Neural-network predictions for known or invented materials

Calculations on the Ag(001)/K-ended KMgF3(001) (cubic perovskite structure) interface with ML-r²SCAN+rVV10 with HSE06 band edges yield a Schottky barrier to the conduction band of 5.30 eV. Calculations on the Ag(001)/CaSnO3(001) (orthorhombic perovskite structure) interface with ML-r²SCAN+rVV10 with HSE06 band edges yield a Schottky barrier to the conduction band of 0.89 eV. With ML-r²SCAN+rVV10 with HSE06 band edges, we obtain for the Ir(001)/Ca-ended CaTiO3(010) (orthorhombic perovskite structure) interface a Schottky barrier to the conduction band of 1.22 eV. Calculations on the Au(001)/ThO2(110) (fluorite structure) interface with ML-r²SCAN+rVV10 with HSE06 band edges yield a Schottky barrier to the conduction band of 4.01 eV. Calculations on the Fe(110)/Li2O(110) (antifluorite structure) interface with ML-r²SCAN+rVV10 with HSE06 band edges yield a Schottky barrier to the conduction band of 3.13 eV. With ML-r²SCAN+rVV10 with HSE06 band edges, we obtain for the Al3Sc(111)/BaO-ended BaTiO3(001) (cubic perovskite structure) interface a Schottky barrier to the conduction band of 0.27 eV. Calculations on the Fe(110)/MgTiO3(0001) (ilmenite structure) interface with ML-r²SCAN+rVV10 with HSE06 band edges yield a Schottky barrier to the conduction band of 1.05 eV. Calculations on the Zn(0001)/CdF2(110) (fluorite structure) interface with ML-r²SCAN+rVV10 with HSE06 band edges yield a Schottky barrier to the conduction band of 0.51 eV. With ML-r²SCAN+rVV10 with HSE06 band edges, we obtain for Au(111) on CaWO4(112) (scheelite structure) a Schottky barrier to the conduction band of 2.11 eV. With ML-r²SCAN+rVV10 with HSE06 band edges, we obtain for the CoAl(110)/NaTaO3(120) (orthorhombic perovskite structure) interface a Schottky barrier to the conduction band of 0.17 eV. With ML-r²SCAN+rVV10 with HSE06 band edges, we obtain for the CuZn(110)/LaAlO3(10−10) (rhombohedral perovskite structure) interface a Schottky barrier to the conduction band of 1.87 eV. With ML-r²SCAN+rVV10 with HSE06 band edges, we obtain for the Ga(010)/TiO2-ended BaTiO3(001) (cubic perovskite structure) interface a Schottky barrier to the conduction band of -0.02 eV. With ML-r²SCAN+rVV10 with HSE06 band edges, we obtain for the Ru(0001)/BP(110) (zinc blende structure) interface a Schottky barrier to the conduction band of 1.39 eV. Calculations on CuPd(110) on CaF2(110) (fluorite structure) with ML-r²SCAN+rVV10 with HSE06 band edges yield a Schottky barrier to the conduction band of 4.78 eV. Calculations on the Ag(001)/SrF2(111) (fluorite structure) interface with ML-r²SCAN+rVV10 with HSE06 band edges yield a Schottky barrier to the conduction band of 3.40 eV. With ML-r²SCAN+rVV10 with HSE06 band edges, we obtain for the Rh(111)/CaCO3(10−14) (calcite structure) interface a Schottky barrier to the conduction band of 3.99 eV. Calculations on the CuPd(110)/Hf-ended SrHfO3(101) (orthorhombic perovskite structure) interface with ML-r²SCAN+rVV10 with HSE06 band edges yield a Schottky barrier to the conduction band of 3.05 eV. With ML-r²SCAN+rVV10 with HSE06 band edges, we obtain for the Al(001)/SiO2(001) (α-cristobalite structure) interface a Schottky barrier to the conduction band of 2.78 eV. With ML-r²SCAN+rVV10 with HSE06 band edges, we obtain for the Au(111)/LiF(001) (rock salt structure) interface a Schottky barrier to the conduction band of 6.63 eV. Calculations on the AgMg(110)/Si2N2O(010) (sinoite structure) interface with ML-r²SCAN+rVV10 with HSE06 band edges yield a Schottky barrier to the conduction band of 3.72 eV. With ML-r²SCAN+rVV10 with HSE06 band edges, we obtain for CuZn(110) on Si3N4(0001) (α-silicon nitride structure) a Schottky barrier to the conduction band of 3.96 eV. With ML-r²SCAN+rVV10 with HSE06 band edges, we obtain for Zr(0001) on Y2Si2O7(111) (thortveitite structure) a Schottky barrier to the conduction band of 1.67 eV. With ML-r²SCAN+rVV10 with HSE06 band edges, we obtain for the Rh(001)/Li3PO4(010) (lithiophosphate structure) interface a Schottky barrier to the conduction band of 4.42 eV. With ML-r²SCAN+rVV10 with HSE06 band edges, we obtain for the Co(0001)/LaGaO3(120) (orthorhombic perovskite structure) interface a Schottky barrier to the conduction band of 2.36 eV.